Machine-learning estimates, not calculations

| Formula | Method | Remark | Result |
|---|---|---|---|
| film of CuAlTe2 (103) (I-42d) on MoTe2 (0001) (P6_3/mmc) | ML-r²SCAN+rVV10 | - | work of interfacial separation 0.2 J/m² |
| film of Ta3Al2C (110) (P4_132) on SrPo (100) (Fm-3m) | ML-r²SCAN+rVV10 | this method failed a lab check: work of separation | work of interfacial separation 1.1 J/m² |
| Fm-3m Co2MnGe(110) on F-43m NiMnSb(110) | ML-r²SCAN+rVV10 | - | work of interfacial separation 3.64 J/m² |
| film of NaI (110) (Fm-3m) on MgSb2O6 (001) (P4_2/mnm) | ML-r²SCAN+rVV10 | - | work of interfacial separation 0.6 J/m² |
| film of ThTe (110) (Pm-3m) on YSi2 (103) (I4_1/amd) | ML-r²SCAN+rVV10 | - | work of interfacial separation 1.46 J/m² |
| I41/a CaMoO4(101) on Fd-3m Si(111) | ML-r²SCAN+rVV10 | - | work of interfacial separation 1.21 J/m² |
| film of Ti2AlN (0001) (P6_3/mmc) on ThNiSn (110) (F-43m) | ML-r²SCAN+rVV10 | this method failed a lab check: work of separation | work of interfacial separation 3.14 J/m² |
| film of BaO2 (001) (I4/mmm) on TiPtGe (100) (F-43m) | ML-r²SCAN+rVV10 | - | work of interfacial separation 0.86 J/m² |
| film of TaNi3 (100) (Pmmn) on Bi4Te3 (10-14) (R-3m) | ML-r²SCAN+rVV10 | this method failed a lab check: work of separation | work of interfacial separation 2.39 J/m² |
| film of TaB2 (10-12) (P6/mmm) on Cu3Sn (001) (Pmmn) | ML-r²SCAN+rVV10 | - | work of interfacial separation 2.79 J/m² |
| film of YH2 (111) (Fm-3m) on ScNiBi (110) (F-43m) | ML-r²SCAN+rVV10 | this method failed a lab check: work of separation | work of interfacial separation 1.56 J/m² |
| Au (111)/CdF2 (111) (fluorite structure) interface | ML-r²SCAN+rVV10 | this method failed a lab check: a work of adhesion's change between two substrates | work of separation (WoS) 0.61 J/m² |